Estimated by a model fitted to DFT

Within ML-predicted r2SCAN+rVV10, cubic GeTe(100) covered by TaRu(101) (remark: this method failed a lab check: work of separation) is found to have a work per unit area to separate the interface into two free surfaces of 2.45 J m⁻².
Hf(0001) in contact with HfN(001) (rock salt structure) was studied in ML-predicted r2SCAN+rVV10 (remark: this method has passed no lab check, and failed one on pairs that react), where its reversible work per unit area to separate the interface into two free surfaces equals 2.97 J m⁻².
Within ML-predicted r2SCAN+rVV10, Pm-3m AuZn(110) on I4/mmm TaNi2(110) is found to have a work per unit area to separate the interface into two free surfaces of 3.38 J m⁻².
Within ML-predicted r2SCAN+rVV10, Cu3Au(111) in contact with ZnGa2O4(001) (spinel structure) (remark: this method failed a lab check: a work of adhesion's change between two substrates) is found to have a reversible work per unit area to separate the interface into two free surfaces of 1.16 J m⁻².
Na2Te(111) covered by TiB(210) was studied in ML-predicted r2SCAN+rVV10 (remark: this method failed a lab check: work of separation), where its work per unit area to separate the interface into two free surfaces equals 0.65 J m⁻².
CuInSe2(110) covered by Bi2S3(100) was studied in ML-predicted r2SCAN+rVV10, where its work per unit area to separate the interface into two free surfaces equals 0.39 J m⁻².
Within ML-predicted r2SCAN+rVV10, PbS(100) covered by In(001) (remark: this method failed a lab check: work of separation) is found to have a work per unit area to separate the interface into two free surfaces of 0.56 J m⁻².
Within ML-predicted r2SCAN+rVV10, I-42m Cu2HgGeS4(110) on Fd-3m Si(110) is found to have a work per unit area to separate the interface into two free surfaces of 1.9 J m⁻².
Within ML-predicted r2SCAN+rVV10, NbAs2(001) covered by RuO2(100) is found to have a work per unit area to separate the interface into two free surfaces of 3.19 J m⁻².
Within ML-predicted r2SCAN+rVV10, Pm-3m TiRu(110) on P6/mmm LaGa2(0001) is found to have a work per unit area to separate the interface into two free surfaces of 3.49 J m⁻².
Zr5Te4(110) covered by Gd2BiO2(001) was studied in ML-predicted r2SCAN+rVV10, where its work per unit area to separate the interface into two free surfaces equals 1.64 J m⁻².
Within ML-predicted r2SCAN+rVV10, P63/mmc Zn(0001) on P63/mmc Dy(0001) is found to have a work per unit area to separate the interface into two free surfaces of 2.16 J m⁻².
Within ML-predicted r2SCAN+rVV10, CaMg2Sb2(0001) covered by K2PdCl4(111) is found to have a work per unit area to separate the interface into two free surfaces of 0.49 J m⁻².
NdCd(100) covered by Cr(110) was studied in ML-predicted r2SCAN+rVV10, where its work per unit area to separate the interface into two free surfaces equals 2.74 J m⁻².
Within ML-predicted r2SCAN+rVV10, RuAl(110) on LiCl(110) (rock salt structure) (remark: this method failed a lab check: a work of adhesion's change between two substrates) is found to have a reversible work per unit area to separate the interface into two free surfaces of 0.62 J m⁻².
Pm-3m LuPd(110) on Fm-3m LaTe(100) was studied in ML-predicted r2SCAN+rVV10, where its work per unit area to separate the interface into two free surfaces equals 1.17 J m⁻².
Hf(0001) in contact with Y-terminated YB2(11−21) (aluminium diboride structure) was studied in ML-predicted r2SCAN+rVV10 (remark: this method has passed no lab check, and failed one on pairs that react), where its reversible work per unit area to separate the interface into two free surfaces equals 2.36 J m⁻².
Within ML-predicted r2SCAN+rVV10, MgSe(100) covered by Cu(111) (remark: this method failed a lab check: work of separation) is found to have a work per unit area to separate the interface into two free surfaces of 1.01 J m⁻².
BaAg5(11-21) covered by Ta6S(10-1) was studied in ML-predicted r2SCAN+rVV10, where its work per unit area to separate the interface into two free surfaces equals 1.99 J m⁻².
Within ML-predicted r2SCAN+rVV10, PtS2(0001) covered by Li3Sb(111) is found to have a work per unit area to separate the interface into two free surfaces of 0.74 J m⁻².
PtTe(0001) covered by Y2BiO2(001) was studied in ML-predicted r2SCAN+rVV10, where its work per unit area to separate the interface into two free surfaces equals 2.04 J m⁻².
Within ML-predicted r2SCAN+rVV10, C2/m TaSb2(20-1) on Pna21 CdP2(100) (remark: this method failed a lab check: work of separation) is found to have a work per unit area to separate the interface into two free surfaces of 0.75 J m⁻².
Within ML-predicted r2SCAN+rVV10, SrTl(111) covered by PtCoO2(0001) is found to have a work per unit area to separate the interface into two free surfaces of 3.48 J m⁻².
Sn2S3(001) covered by Cs2HgO2(101) was studied in ML-predicted r2SCAN+rVV10, where its work per unit area to separate the interface into two free surfaces equals 0.25 J m⁻².
Within ML-predicted r2SCAN+rVV10, ZnSb(001) covered by LaNbO4(110) is found to have a work per unit area to separate the interface into two free surfaces of 0.4 J m⁻².
LaPt2(111) covered by As(0001) was studied in ML-predicted r2SCAN+rVV10, where its work per unit area to separate the interface into two free surfaces equals 1.68 J m⁻².
Within ML-predicted r2SCAN+rVV10, rhombohedral GeTe(11-20) covered by MgGeAs2(001) is found to have a work per unit area to separate the interface into two free surfaces of 0.87 J m⁻².
Within ML-predicted r2SCAN+rVV10, TiSb2(110) covered by CuAl2(110) is found to have a work per unit area to separate the interface into two free surfaces of 1.84 J m⁻².
Within ML-predicted r2SCAN+rVV10, Immm K2PtS2(001) on I-42d CdSnAs2(110) is found to have a work per unit area to separate the interface into two free surfaces of 0.28 J m⁻².
Within ML-predicted r2SCAN+rVV10, Sb2S3(100) covered by CuS2(100) (remark: this method failed a lab check: work of separation) is found to have a work per unit area to separate the interface into two free surfaces of 0.23 J m⁻².
Pd(001) in contact with TiO2(100) (rutile structure) was studied in ML-predicted r2SCAN+rVV10 (remark: this method failed a lab check: a work of adhesion's change between two substrates), where its reversible work per unit area to separate the interface into two free surfaces equals 0.91 J m⁻².
tetragonal HfO2(001) covered by TiSi(210) was studied in ML-predicted r2SCAN+rVV10 (remark: this method failed a lab check: work of separation), where its work per unit area to separate the interface into two free surfaces equals 1.8 J m⁻².